Predictions of a model fitted to DFT for possibly hypothetical materials (not first-principles results)

We ran ML-r²SCAN on the interface between TiTl and HfSiO4 (remark: a learned potential made the glass; this method failed a lab check) and found that its EWF is 4.08 eV.
We ran ML-r²SCAN on a hexagonal CaV(11-23) slab (space group P6_3/mmc) and found that its work function φ is 2.86 eV.
When Se replacing Sb in tetragonal Hf2Pd2AlSb (space group I-42d) is calculated with ML-r²SCAN with HSE06 band edges (remark: further charges may be stable), the donor level (0/+) above Ev is 0.65 eV.
When triclinic Ca15MnV16O48 (space group P1) is calculated with ML-r²SCAN+U, the E_form is -2.88 eV per atom.
We ran ML-HSE06 + SOC on Cd0.75Mg0.25S/In0.875Ga0.125As0.8125P0.1875 on InP(001) (remark: this method failed a lab check) and found that its conduction band offset Ec(In0.875Ga0.125As0.8125P0.1875) − Ec(Cd0.75Mg0.25S) is -0.41 eV.
When tetragonal Zr2TaFe2NiRu2 (space group P4mm) is calculated with ML-r²SCAN, the K0 is 189 GPa.
We ran ML-r²SCAN on triclinic Sc3MoN5 (space group P-1) and found that its predicted Eg is 1.06 eV.
We ran ML-r²SCAN on amorphous SiO2/HfO2 with an oxide layer of Ta, at 3.6×10¹⁴ cations/cm² (remark: a learned potential made the glass; this method failed a lab check; the HfO2 is largely crystalline) and found that its shift in threshold voltage is -0.220 V.
When Co3Ge (space group I4/mmm) is calculated with ML-r²SCAN, quasi-harmonic to first order, the average linear CTE at room temperature (r2SCAN) is 13.3 10⁻⁶/K.
When Y2Pt3GaSi4 (space group P-4m2) is calculated with ML-r²SCAN, the shear modulus μ is 48.9 GPa.
When an orthorhombic Sr2ZnAs2(010) slab (space group Ibam) is calculated with ML-r²SCAN+rVV10, the surface energy per unit area is 0.61 J m⁻².
When TiAl3(001) on top of Ge(110) is calculated with ML-r²SCAN+rVV10 (remark: this method failed a lab check), the work of interfacial separation is 2.54 J m⁻².
When Pt(001)/Ta2Si(112) (CuAl2 type) is calculated with ML-r²SCAN+rVV10 (remark: this method failed a lab check), the work of separation (WoS) is 5.48 J m⁻².
When Ag(111)/1L-ZrNCl is calculated with ML-r²SCAN+rVV10 with HSE06 band edges (remark: this method failed a lab check), the Ec − EF at the interface is 0.12 eV.
We ran ML-DD-RSH-CAM on Tm on Pu's site in C12H14Cl6N2Pu (space group P-1) (remark: further charges may be stable; 4f levels left out) and found that its donor level (0/+) above Ev is 1.37 eV.
We ran ML-HSE on a missing N atom in tetragonal CdN2 (space group P4_32_12) (remark: further charges may be stable) and found that its donor level (0/+) above Ev is 1.74 eV.
When amorphous Ge30Sb25Te45 is calculated with ML-r²SCAN+D3 (remark: a learned potential made the glass), the energy of formation is 0.05 eV per atom.
We ran ML-r²SCAN on trigonal Sr2CaO3 (space group P-3m1) (absolute temperature 300 K) and found that its lattice thermal conductivity κl in the absence of isotopic disorder is 7.5 W/(m·K).
When monoclinic Na2Ra2SrAl4F20 (space group P2_1/c) is calculated with ML-r²SCAN, the electron band mass is 0.53 m_e.
When trigonal Cu15Te8 (space group P3m1) is calculated with ML-r²SCAN, the K0 is 58 GPa.
When amorphous As23Se54P23 is calculated with ML-r²SCAN+rVV10 (remark: a learned potential made the glass), the elastic modulus is 16.0 GPa.
When orthorhombic GeSiF6 (space group Fmmm) is calculated with ML-r²SCAN, the K0 is 36.6 GPa.
We ran ML-r²SCAN on tetragonal Sr3NiCr2 (space group P4/mmm) and found that its E_form is 0.19 eV per atom.
When orthorhombic Ba4HfTi3O12 (space group Cmmm) is calculated with ML-HSE, the predicted Eg is 3.41 eV.